Surrogate-model predictions for possibly hypothetical materials:

- Zn2SrBaO2Se2 in P3m1, radium-for-barium substitution (Ra_Ba): ML-r²SCAN with HSE06 band edges (remark: further charges may be stable) transition level above valence band (0/-1) 3.51 eV